These calculated values have been blurred a little, so none is exact

| Crystal | Symmetry | Case | Method | Remark | Result |
|---|---|---|---|---|---|
| Ge | - | complex formed by substitutional In and substitutional In | approximate DFT-HSE06 | - | binding energy Eb (positive = bound) for In_Ge⁻¹ + In_Ge⁻¹ ⇌ (In_Ge-In_Ge)⁻² -0.96 eV |
| diamond (C) | - | complex formed by substitutional Al and substitutional As | approximate DFT-HSE06 | - | binding energy Eb (positive = bound) for Al_C⁰ + As_C⁺¹ ⇌ (Al_C-As_C)⁺¹ -0.28 eV |
| rutile TiO2 | No. 136 | complex formed by an Al-on-Ti substitution and a F-on-O substitution | approximate DFT-HSE06 | sensitive to the host's soft mode | binding energy Eb (positive = bound) for Al_Ti⁻¹ + F_O⁰ ⇌ (Al_Ti-F_O)⁻¹ -0.16 eV |
| β-Ga2O3 | - | complex formed by a Li-on-Ga substitution and a Zn-on-Ga substitution | approximate DFT-HSE06 | - | binding energy Eb (positive = bound) for neutral defects 1.21 eV |
| α-quartz SiO2 | P3221 | As on Si's site next to As on Si's site | approximate DFT-HSE06 | the host may rearrange around As_Si–As_Si(-2) | binding energy Eb (positive = bound) for As_Si⁻¹ + As_Si⁻¹ ⇌ (As_Si-As_Si)⁻² 0.5 eV |
| baddeleyite-type HfO2 | - | complex formed by a C-on-O substitution and a N-on-O substitution | approximate DFT-HSE06 | C_O–N_O(+7) may not be converged; the host may rearrange around C_O(+6); C_O(+6) may not be converged; a level of C_O–N_O may be missing | binding energy Eb (positive = bound) for C_O⁺⁶ + N_O⁺¹ ⇌ (C_O-N_O)⁺⁷ 0.64 eV |
| diamond cubic Si | Fd-3m | vacancy of Si next to a vacancy of Si | approximate DFT-HSE06 | - | binding energy Eb (positive = bound) for Va_Si⁻¹ + Va_Si⁻¹ ⇌ (Va_Si-Va_Si)⁻² 2.5 eV |
| zinc-blende GaAs | F-43m | Mg on Ga's site next to Zn on Ga's site | approximate DFT-HSE06 | - | binding energy Eb (positive = bound) for Mg_Ga⁻¹ + Zn_Ga⁻¹ ⇌ (Mg_Ga-Zn_Ga)⁻² -0.76 eV |
| monoclinic ZrO2 | - | complex formed by a Ta-on-Zr substitution and a vacant Zr site | approximate DFT-HSE06 | the host may rearrange around Ta_Zr–v_Zr(0); the host may rearrange around v_Zr(0); v_Zr can rearrange into a lower defect | binding energy Eb (positive = bound) for neutral defects 3.11 eV |
| molybdenite (MoS2) | No. 194 | complex formed by a P-on-S substitution and a Se-on-S substitution | approximate DFT-HSE06 | P_S–Se_S(-1) has its parts in two layers | binding energy Eb (positive = bound) for EF at the CBM 0.05 eV |
| AlN | - | complex formed by a B-on-Al substitution and a Hf-on-Al substitution | approximate DFT-HSE06 | - | binding energy Eb (positive = bound) for neutral defects 0.39 eV |
| InGaZnO4 | No. 10 | complex formed by an Al-on-Zn substitution and a N-on-O substitution, an ordered alloy | approximate DFT-HSE06 | - | binding energy Eb (positive = bound) for Al_Zn⁺¹ + N_O⁰ ⇌ (Al_Zn-N_O)⁺¹ 0.09 eV |
| beta-Si3N4 | - | complex formed by an O-on-N substitution and the O interstitial | approximate DFT-HSE06 | the host may rearrange around O_i(-2) | binding energy Eb (positive = bound) for EF at midgap 3.65 eV |
| hafnon (HfSiO4) | - | complex formed by a N-on-O substitution and an Y-on-Hf substitution | approximate DFT-HSE06 | - | binding energy Eb (positive = bound) for N_O⁺¹ + Y_Hf⁻¹ ⇌ (N_O-Y_Hf)⁰ 0.64 eV |
| bixbyite In2O3 | No. 206 | complex formed by a Si-on-In substitution and a W-on-In substitution | approximate DFT-HSE06 | - | binding energy Eb (positive = bound) for Si_In⁺¹ + W_In⁺³ ⇌ (Si_In-W_In)⁺⁴ -0.37 eV |
| 4H-SiC | - | complex formed by a B-on-Si substitution and C on the Si site | approximate DFT-HSE06 | - | binding energy Eb (positive = bound) for EF at the VBM 0.84 eV |
| ZnTe | - | complex formed by an Al-on-Zn substitution and an Al-on-Zn substitution | approximate DFT-HSE06 | - | binding energy Eb (positive = bound) for Al_Zn⁺¹ + Al_Zn⁺¹ ⇌ (Al_Zn-Al_Zn)⁺² -0.52 eV |
| GaN | - | complex formed by a Ca-on-Ga substitution and a Ge-on-Ga substitution | approximate DFT-HSE06 | - | binding energy Eb (positive = bound) for Ca_Ga⁰ + Ge_Ga⁺¹ ⇌ (Ca_Ga-Ge_Ga)⁺¹ 0.17 eV |
| MgO | - | complex formed by a Ga-on-Mg substitution and a Li-on-Mg substitution | approximate DFT-HSE06 | - | binding energy Eb (positive = bound) for Ga_Mg⁺¹ + Li_Mg⁰ ⇌ (Ga_Mg-Li_Mg)⁺¹ 0.39 eV |
| 2H-WS2 | P63/mmc | Mo on W's site next to N on S's site | approximate DFT-HSE06 | - | binding energy Eb (positive = bound) for neutral defects -0.35 eV |
| HfZrO4 | No. 7 | complex formed by a Mg-on-Hf substitution and a N-on-O substitution, an ordered alloy | approximate DFT-HSE06 | the host may rearrange around N_O(+5); N_O(+5) may not be converged | binding energy Eb (positive = bound) for Mg_Hf⁻² + N_O⁺⁵ ⇌ (Mg_Hf-N_O)⁺³ 3.34 eV |
| wurtzite BeO | No. 186 | complex formed by a B-on-Be substitution and the H interstitial | approximate DFT-HSE06 | - | binding energy Eb (positive = bound) for EF at midgap -0.28 eV |
| C-type Y2O3 | - | complex formed by an Al-on-Y substitution and a Zr-on-Y substitution | approximate DFT-HSE06 | - | binding energy Eb (positive = bound) for neutral defects 0.3 eV |
| antiferrodistortive SrTiO3 | - | complex formed by a F-on-O substitution and a vacant Ti site | approximate DFT-HSE06 | sensitive to the host's soft mode; the perfect host can distort, which the reference lacks; F_O–v_Ti can rearrange into a lower defect; v_Ti can rearrange into a lower defect | binding energy Eb (positive = bound) for F_O⁺¹ + Va_Ti⁻⁴ ⇌ (F_O-Va_Ti)⁻³ 0.48 eV |